| crystal | method | barrier height Φ$_{Bn}$ [eV] |
|---|---|---|
| B$_2$O$_3$(01$\bar{1}$1) (trigonal boria type) covered by Rh(111) | ML-r2SCAN+rVV10 with HSE06 band edges | 3.61 |
| Sn-terminated CaSnO$_3$(010) (orthorhombic perovskite type) covered by Pb(001) | ML-r2SCAN+rVV10 with HSE06 band edges | 1.17 |